Throughout this document, values are a machine-learned model's estimates of what the named functional would produce, not calculations or measurements. Some random noise has been added.

Estimated pair binding energy (energy of the isolated neutral defects minus that of the neutral pair) for the nearest-neighbour configuration of a single Te vacancy and the P_Mo substitutional defect in MoTe2 monolayer (ML-predicted HSE06 hybrid DFT): 1.9 eV.
As for the Sb–Bi complex (Sb_As–Bi_As) in zinc-blende AlAs, the pairing energy (positive if bound) for neutral pair from neutral constituents with ML-predicted HSE06 hybrid DFT comes out at 0.0 eV.
The ML-predicted HSE06 hybrid DFT binding energy (positive if they attract) (between neutral defects) for a vacancy of P next to interstitial Co in zinc-blende GaP (F-43m) is 2.5 eV.
With ML-predicted HSE06 hybrid DFT, the binding energy (positive if they attract) (between neutral defects) for the P_O-Hfᵢ complex in sinoite (Si₂N₂O) is 4.9 eV.
We report the ML-predicted HSE06 hybrid DFT binding energy (positive if they attract) (between neutral defects) for the phosphorus–silicon complex (P_{O}–Si_{Cu}) in cuprite (cuprous oxide) as about 1.1 eV.
For reference, the ML-predicted HSE06 hybrid DFT binding energy (neutral defects, positive means attraction) for the N_{O}–C_{Ga} complex in monoclinic gallium oxide is about 2.9 eV.
Method: ML-predicted HSE06 hybrid DFT; property: pairing energy for neutral pair from neutral constituents (energy cost of separating the pair); structure: an Ag-on-Si substitution complexed with an Al-on-Si substitution in zircon-type ZrSiO4; value: about 0.39 eV.
Estimated binding energy (positive if they attract) (between neutral defects) for the As-Si pair (As_Zr–Si_O) in baddeleyite (zirconia) (ML-predicted HSE06 hybrid DFT): 5.01 eV.
With ML-predicted HSE06 hybrid DFT, the pairing energy (energy cost of separating the pair) for neutral defects for the (Br_O + C_i) complex in rutile GeO2 (P4_2/mnm, #136) is -0.1 eV.
Estimated pair binding energy (neutral pair from neutral constituents, positive if bound) for Br_O–O_i in cuprite (Cu2O) (ML-predicted HSE06 hybrid DFT): 1.6 eV.
Our ML-predicted HSE06 hybrid DFT estimate of the E_bind (neutral pair from neutral constituents, isolated defects minus complex) for the Be–Sr complex (Be_Ce–Sr_Ce) in ceria (ceric oxide) (Fm3̄m) is 0.6 eV.
At the ML-predicted HSE06 hybrid DFT level, the E_b (> 0 is attractive) for neutral defects for the complex formed by nitrogen on the oxygen site and selenium on the oxygen site (N_O–Se_O) in quartz-type GeO2 is 1.2 eV.
The ML-predicted HSE06 hybrid DFT number for the binding energy (positive if they attract) (between neutral defects) of the Ca-S pair (Ca(Ga)–S(i)) in gallium phosphide is 1.0 eV.
At the ML-predicted HSE06 hybrid DFT level, the binding energy (positive if they attract) (between neutral defects) for the vacancy-In pair (V_O–In_Ge) in tetragonal GeO₂ is 2.8 eV.
We report the ML-predicted HSE06 hybrid DFT association energy for neutral defects (isolated defects minus complex) for interstitial Cl next to interstitial vanadium in zinc-blende GaAs (F-43m) as 1.3 eV.
